Estimates, from a fitted model

For each compound: ML-estimated atomic volume Ω [Å³/atom]; ML-estimated characteristic Debye temperature [kelvin]
ErGe₂Pd₀.₀₂Pt₀.₉₈ | 18.80 270
Mg12BeCo9O22 | 9.58 660
aluminum chromium fluoride Al₂CrF₅ | 12.31 490
PbGe₆H₇BrN₂O₃ | 15.11 230
V₅P₄Pd₄ | 13.47 370
Cs₂SrC₄N₄ | 25.9 130
C4H10I3NTi | 15.01 180
lanthanum indium oxide LaInO₂ | 18.20 260
Sr3MnCr2Si2O14 | 13.13 430
Ba₂.₉₆Cu₀.₀₄SrRu₂O₉ | 15.43 320
barium calcium germanide Ba₅.₉₅Ca₁.₀₅Ge₃₉ | 22.9 270
potassium tantalum niobium oxide KTa₀.₇₉Nb₀.₂₁O₃ | 13.04 480
magnesium vanadium bismuth oxide Mg₂VBiO₆ | 12.87 390
Ca₂SnC₉ClO₉ | 15.15 310
titanium nitride Ti₅N₃ | 11.68 620
barium aluminum sulfide Ba₃Al₄S₉ | 25.8 250
cesium sodium oxide Cs₉Na₄O₃ | 55.2 84
lithium platinum fluoride LiPtF₇ | 12.20 260
Yb-Mn-Ga compound YbMnGa | 20.5 250
holmium nitride HoN₅ | 13.75 330
NaHoH₂Se₂O₉ | 12.71 340
rubidium sodium gallium selenide RbNaGa₂Se₄ | 27.9 190
Na₂Se₄O₉ | 14.95 270
LiH₅C₂Se | 11.68 250